Estimated by a model fitted to DFT

Compound  Method  Remark  Work of separation [J/m²]
L10 NbIr (110) covered by cubic Ir (111)  estimated r2SCAN+rVV10  -  5.75
Pb (001) on a HfO₂ (001) (tetragonal zirconia structure) substrate  estimated r2SCAN+rVV10  this method failed a lab check: a work of adhesion's change between two substrates  0.46
trigonal La₂O₂S (011̄1) covered by cubic HoTe (100)  estimated r2SCAN+rVV10  this method failed a lab check: work of separation  0.75
Sr (111) on a HfO₂ (100) (polar orthorhombic hafnia structure) substrate  estimated r2SCAN+rVV10  this method failed a lab check: a work of adhesion's change between two substrates  1.36
β-W (100) covered by hexagonal Nb₃Se₄ (112̄0)  estimated r2SCAN+rVV10  -  2.57
Pt₃Sn (111) on a ZrO₂ (210) (polar orthorhombic hafnia structure) substrate  estimated r2SCAN+rVV10  this method failed a lab check: a work of adhesion's change between two substrates  1.21
hexagonal InN (112̄0) covered by monoclinic Ni₅Ge₃ (110)  estimated r2SCAN+rVV10  this method failed a lab check: work of separation  2.42
monoclinic Ta₂O₅ (110) covered by cubic MgSe (100)  estimated r2SCAN+rVV10  -  0.8
rhombohedral RhF₃ (011̄2) covered by bcc Mo (110)  estimated r2SCAN+rVV10  this method failed a lab check: work of separation  2.69
Pm-3m BaNbO3(100) on I-42m Cu2CdSiTe4(001)  estimated r2SCAN+rVV10  this method failed a lab check: work of separation  0.95
cubic TbHg (110) covered by cubic ZrB₁₂ (111)  estimated r2SCAN+rVV10  -  3.46
ilmenite-type CaSnO₃ (101̄4) covered by cubic SrTiO₃ (110)  estimated r2SCAN+rVV10  -  1.93
orthorhombic Mg₂SiO₄ (100) covered by perovskite NdRhO₃ (011)  estimated r2SCAN+rVV10  -  2.06
P63/mmc La(0001) on P-6m2 MoP(10-10)  estimated r2SCAN+rVV10  -  3.52
CoAl (110) on a MgCO₃ (101̄4) (calcite type) substrate  estimated r2SCAN+rVV10  this method failed a lab check: a work of adhesion's change between two substrates  0.47
CrB-type NiB (111) covered by tetragonal Mo₂B (001)  estimated r2SCAN+rVV10  -  5.07